orthorhombic Ca$_{4}$O$_{3}$ (Pmmm)
functional: ML-r2SCAN+rVV10
Young's modulus: 134 GPa

junction between Si$_{0.5625}$Ge$_{0.40625}$Sn$_{0.03125}$ and AlP$_{1-x}$Sb$_{x}$ (x = 0.375) (substrate: Cd$_{0.3125}$Mg$_{0.6875}$S(110))
functional: ML-HSE06 + spin-orbit coupling
predicted energy gap of Si$_{0.5625}$Ge$_{0.40625}$Sn$_{0.03125}$: 0.7 eV

tetragonal Co$_{8}$Ba$_{2}$O$_{11}$ (I4/mmm), neutral O monovacancy
functional: ML-r²SCAN
total magnetic moment difference (cell with one vacancy minus perfect cell): 0.01 Bohr magnetons

orthorhombic WHfS$_{2}$ (Amm2)
functional: ML-r²SCAN
density of states at the Fermi energy: 0.18 per eV per atom